{"formula": "amorphous Ti₀.₅₁Ba₀.₂₈Si₀.₁₁Ge₀.₁O₁.₇₂", "xc": "ML-r²SCAN+rVV10", "remark": "a learned potential made the glass", "Young's modulus E [GPa]": 71}
{"formula": "amorphous Zn83Hf17 oxide", "xc": "ML-r²SCAN+rVV10", "remark": "a learned potential made the glass", "Young's modulus E [GPa]": 97}
{"formula": "amorphous Al52Si48 oxynitride with 59% N", "xc": "ML-r²SCAN+rVV10", "remark": "a learned potential made the glass", "Young's modulus E [GPa]": 197}
{"formula": "amorphous Co47Fe32P21", "xc": "ML-r²SCAN", "remark": "a learned potential made the glass; the modulus is about 15% above a fully relaxed glass's", "Young's modulus E [GPa]": 161}
{"formula": "amorphous Mg₀.₅₃Sn₀.₂₉P₀.₁₈O₁.₅₆", "xc": "ML-r²SCAN+rVV10", "remark": "a learned potential made the glass", "Young's modulus E [GPa]": 112}
{"formula": "amorphous Fe₇₈Ni₈Zn₁₄", "xc": "ML-r²SCAN", "remark": "a learned potential made the glass; the modulus is about 15% above a fully relaxed glass's", "Young's modulus E [GPa]": 134}
{"formula": "amorphous Ni58Al15B27", "xc": "ML-r²SCAN", "remark": "a learned potential made the glass; the modulus is about 15% above a fully relaxed glass's", "Young's modulus E [GPa]": 155}
{"formula": "amorphous Al₉Bi₂₁Se₁₆Te₅₄", "xc": "ML-r²SCAN+rVV10", "remark": "a learned potential made the glass", "Young's modulus E [GPa]": 21}
{"formula": "amorphous Se68Ga17Si15 oxide", "xc": "ML-r²SCAN+rVV10", "remark": "a learned potential made the glass", "Young's modulus E [GPa]": 43}
{"formula": "amorphous Al₅₅In₁₆S₂₉", "xc": "ML-r²SCAN+rVV10", "remark": "a learned potential made the glass", "Young's modulus E [GPa]": 65}
{"formula": "amorphous Ni₇₁Si₁₁W₁₈", "xc": "ML-r²SCAN", "remark": "a learned potential made the glass; the modulus is about 15% above a fully relaxed glass's", "Young's modulus E [GPa]": 154}
{"formula": "amorphous Si68B32 at 2.510 g/cm³", "xc": "ML-r²SCAN+rVV10", "remark": "a learned potential made the glass", "Young's modulus E [GPa]": 151}
{"formula": "amorphous Hf₀.₇₅Ta₀.₂₅O₂.₁₂₅", "xc": "ML-r²SCAN+rVV10", "remark": "a learned potential made the glass", "Young's modulus E [GPa]": 138}
{"formula": "amorphous La56Ti27Hf17 oxide", "xc": "ML-r²SCAN+rVV10", "remark": "a learned potential made the glass", "Young's modulus E [GPa]": 96}
{"formula": "amorphous Fe₇₃Ni₁₃Si₁₄", "xc": "ML-r²SCAN", "remark": "a learned potential made the glass; the modulus is about 15% above a fully relaxed glass's", "Young's modulus E [GPa]": 150}
{"formula": "amorphous Nb24Se41S35", "xc": "ML-r²SCAN+rVV10", "remark": "a learned potential made the glass", "Young's modulus E [GPa]": 27}
{"formula": "amorphous Hf₀.₇Zr₀.₁₅Sc₀.₁Si₀.₀₅O₁.₉₅", "xc": "ML-r²SCAN+rVV10", "remark": "a learned potential made the glass", "Young's modulus E [GPa]": 144}
{"formula": "amorphous Sn62C19Te12Zn7 oxide", "xc": "ML-r²SCAN+rVV10", "remark": "a learned potential made the glass", "Young's modulus E [GPa]": 95}
{"formula": "amorphous Ge35Mg21In16Te28", "xc": "ML-r²SCAN+rVV10", "remark": "a learned potential made the glass", "Young's modulus E [GPa]": 47}
{"formula": "amorphous B₁₆Fe₄₃W₄₁", "xc": "ML-r²SCAN", "remark": "a learned potential made the glass; the modulus is about 15% above a fully relaxed glass's", "Young's modulus E [GPa]": 204}
{"formula": "amorphous Se₂₂Si₄₀Te₃₈", "xc": "ML-r²SCAN+rVV10", "remark": "a learned potential made the glass", "Young's modulus E [GPa]": 20}
{"formula": "amorphous P₀.₈₅Hf₀.₁Sn₀.₀₅O₂.₄₂₅", "xc": "ML-r²SCAN+rVV10", "remark": "a learned potential made the glass", "Young's modulus E [GPa]": 59}
{"formula": "amorphous Ta₀.₅₁Hf₀.₄₂Ga₀.₀₇O₂.₂₂", "xc": "ML-r²SCAN+rVV10", "remark": "a learned potential made the glass", "Young's modulus E [GPa]": 112}
{"formula": "amorphous Hf₀.₆In₀.₂₉Al₀.₁₁O₁.₈", "xc": "ML-r²SCAN+rVV10", "remark": "a learned potential made the glass", "Young's modulus E [GPa]": 135}